Surrogate-model predictions

{"compound": "zinc-blende AsB", "space_group": "No. 216", "system": "migration of the Ge_B–V_B pair, singly negative", "method": "ML-estimated HSE06 hybrid DFT", "migration barrier [eV]": 3.8}
{"compound": "BeO", "space_group": "P63mc", "system": "La migration by the interstitial mechanism, wurtzite, charge +3", "method": "ML-r2SCAN meta-GGA", "migration barrier [eV]": 2.54}
{"compound": "HfO2", "space_group": "P21/c", "system": "W migration by the interstitial mechanism, monoclinic, charge +3", "method": "ML-HSE06 hybrid DFT", "migration barrier [eV]": 2.88}
{"compound": "rutile GeO2", "space_group": "No. 136", "system": "interstitial Pd diffusion, net charge 0", "method": "ML-predicted r2SCAN meta-GGA", "migration barrier [eV]": 0.39}
{"compound": "3C-CSi", "space_group": "No. 216", "system": "migration of the S_Si–V_Si pair, doubly negative", "method": "ML-estimated HSE06 hybrid DFT", "migration barrier [eV]": 4.6}
{"compound": "β-Ga2O3", "space_group": "No. 12", "system": "migration of the Cu_Ga–V_Ga pair, net charge -5", "method": "ML-r2SCAN meta-GGA", "migration barrier [eV]": 1.79}
{"compound": "zircon-type O4SiZr", "space_group": "No. 141", "system": "interstitial Hf diffusion, doubly positive", "method": "ML-predicted r2SCAN meta-GGA", "migration barrier [eV]": 0.51}
{"compound": "monoclinic O2Zr", "space_group": "No. 14", "system": "interstitial Te diffusion, net charge 0", "method": "estimated r2SCAN meta-GGA", "migration barrier [eV]": 1.97}